Q: What does ML-r²SCAN with HSE06 band edges give for an O vacancy defect (Vac_O) in BaN₃O₆Tl (R3) (remark: further charges may be stable)?
A: The transition level above valence band (0/-1) is 3.5 eV.